Neural-network predictions for known or invented materials (not first-principles results):

ML-r2SCAN meta-GGA run on Al4 Cd2 Co2 Cr2 N3 in P-6m2 finished: cohesive energy = 4.11 eV/atom
ML-r2SCAN meta-GGA run on Co4 Pt1 in Imma finished: reflectance (633 nm) = 64.8 %
ML-r2SCAN meta-GGA run on In2SnGe in Cmcm finished: interband ε2 (2 eV) = 29.8
ML-r²SCAN with HSE06 band edges run on ZrOs/Ge(110) stack (remark: this method failed a lab check) finished: hole barrier = 0.19 eV
ML-r2SCAN meta-GGA run on Mg3AgP3Ge2 in P-62m finished: elastic constant (C44) = 24.2 GPa
ML-r2SCAN meta-GGA run on Cu1 O21 Ta2 V6 in P2_1/c finished: distance to the next conduction band of its spin = 0.10 eV
ML-r²SCAN+rVV10 with HSE06 band edges run on BaF2(111) on top of MgF2(101), coincidence cell 3 finished: conduction offset (film less substrate) = -0.45 eV
ML-r²SCAN+rVV10 run on InSiPaO6 in P312 finished: cohesive energy = 6.47 eV/atom
ML-r2SCAN meta-GGA run on Hf1 Ir1 La1 in P4/nmm finished: elastic constant (C44) = 11.2 GPa
ML-r²SCAN+rVV10 and r²SCAN run on ordered GeS0.75Se0.25 in R3m finished: elastic constant (C12) = 26 GPa
ML-r²SCAN+rVV10 and r²SCAN run on Sr2CaAl2As4 in C2/m finished: electron Frohlich coupling = 0.76
ML-r²SCAN+U run on Cu32 O35 in P1 finished: Young's modulus = 87 GPa